Learned estimates of DFT results for materials that may not exist

Task: estimate the ML-DFT-HSE06 result for Bi2Se3·4H2O (space group Cm).
Answer: estimated band gap Eg 2.25 eV